Machine-learning estimates, not calculations

Task: estimate the ML-predicted HSE06 result for the (Ca_Sr–N_O) defect complex in tetragonal STO (No. 140) (remark: shallow levels aren't counted).
Answer: (7+/5+) charge transition level above the VBM 0.55 eV

Q: What does ML-predicted HSE06 give for Be on Zn's site next to interstitial vanadium (V, which isn't a vacancy) in wurtzite ZnO (P63mc) (remark: shallow levels aren't counted)?
A: The (2+/+) charge transition level above the VBM is 1.97 eV.

Q: What does ML-estimated HSE06 give for interstitial Li next to interstitial Na in diamond cubic Si (Fd-3m) (remark: shallow levels aren't counted)?
A: The (2+/0) charge transition level above the VBM is 0.98 eV.

Task: estimate the surrogate HSE06 result for the (Cl_S–Zn_Mo) defect complex in molybdenite (molybdenum disulphide) (No. 194) (remark: shallow levels aren't counted).
Answer: (0/-) charge transition level above the VBM 0.25 eV